CdTiO₃ (space group R-3c) | ML-r2SCAN | predicted band-gap energy 2.65 eV